Q: What does ML-r2SCAN+rVV10 give for Tl2CdSnTe4 (space group I-42m)?
A: The mh is 0.47 m_e.

Task: estimate the ML-r2SCAN meta-GGA result for a (100)-oriented surface of Sc3SnN (space group Cmmm).
Answer: electron work function 2.78 eV

Q: What does ML-r2SCAN meta-GGA give for the Zr2Ag/AlGaN2(0001) metal-semiconductor junction?
A: The specific interfacial energy is -0.43 J/m^2.

Q: What does ML-HSE06 hybrid DFT give for RbCeCuS3 (space group Cmcm)?
A: The estimated VBM–CBM gap is 1.81 eV.

Q: What does ML-r2SCAN+rVV10 give for melt-quenched amorphous ZnCaGeOx (Zn:Ca:Ge = 70:21:9) (remark: a learned potential made the glass)?
A: The formation energy per atom is -1.91 eV per atom.

Task: estimate the ML-r2SCAN meta-GGA result for a neutral N vacancy in FrUO2(NO3)3 (space group R-3c) (N-rich).
Answer: ΔEf 2.77 eV

Task: estimate the ML-RPBE result for a (10-10)-oriented surface of Mg2Pd (space group P6_3/mcm).
Answer: Ead of C using RPBE 3.50 eV

Task: estimate the ML-r2SCAN with HSE06 band edges result for Sc5Si3 on Si(001), with segregated In (remark: this method failed a lab check).
Answer: Schottky barrier Φn 0.21 eV

Q: What does ML-r2SCAN with HSE06 band edges give for V3Si on α-Ga2O3(11-20) (remark: this method failed a lab check)?
A: The Schottky barrier Φn is 0.36 eV.

Q: What does ML-r2SCAN meta-GGA give for ZnCN2 (space group I-42d)?
A: The electronic contribution to the dielectric constant is 3.48.

Q: What does ML-r2SCAN meta-GGA give for a (0001)-oriented surface of RbK2I3 (space group P-3m1)?
A: The γ_surf is 0.13 J/m^2.

Q: What does ML-r2SCAN meta-GGA give for amorphous Fe62B20Co18 (remark: a learned potential made the glass; the modulus is about 15% above a fully relaxed glass's)?
A: The tensile modulus is 178 GPa.

Q: What does an ML model of a dielectric-dependent hybrid+SOC give for Ba0.5Sr0.5Zr0.5Ti0.5O3/SrHf0.75Sn0.25O3 on LaScO3(001) (remark: this method failed a lab check)?
A: The conduction band offset Ec(SrHf0.75Sn0.25O3) − Ec(Ba0.5Sr0.5Zr0.5Ti0.5O3) is 1.94 eV.

Task: estimate the ML-r2SCAN+U result for the (100) surface of Cs2Ni(SeO4)2·6H2O (space group P21/c) (from the bulk band edges).
Answer: ionization potential (IP) 6.77 eV

Q: What does ML-DD-RSH-CAM give for interstitial H in Hf3Ni4Bi4 (space group I-42m) (remark: further charges may be stable)?
A: The (+/0) donor level above the valence band is 0.43 eV.

Q: What does ML-r2SCAN+rVV10 give for KB5Se8 (space group C2/m)?
A: The bulk modulus is 25.6 GPa.

Q: What does ML-r2SCAN meta-GGA give for ScCoAgAl (space group F-43m)?
A: The shear modulus is 55 GPa.

Q: What does ML-r2SCAN meta-GGA give for SrNd2O4 (space group Pnma)?
A: The mh is 3.6 m_e.

Task: estimate the ML-r2SCAN+U+rVV10 result for MnSnAsO6 (space group P2/c).
Answer: estimated VBM–CBM gap 0.84 eV

Q: What does ML-r2SCAN meta-GGA give for Zr4Al2S (space group I-42d)?
A: The resistivity ρ at 300 K is 153 micro-ohm cm.

Task: estimate the ML-r2SCAN+U result for SrAcFeTaO6 (space group P-1) (at 300 K).
Answer: κL (isotopically pure) 2.68 W/m·K

Q: What does ML-HSE06 hybrid DFT give for the point defect P_{O} in Ti3O3N2 (space group Cmcm) (remark: further charges may be stable)?
A: The (+/0) donor level above the valence band is 2.00 eV.

Q: What does ML-HSE06 hybrid DFT give for Mn on Zn's site in Sr2ZnN2 (space group I4/mmm) (remark: further charges may be stable)?
A: The (0/-) acceptor level above the valence band is 1.12 eV.

Task: estimate the ML-r2SCAN+rVV10 result for AgMg(110) on AlF3(11−20) (remark: this method failed a lab check).
Answer: ideal work of separation 0.48 J/m^2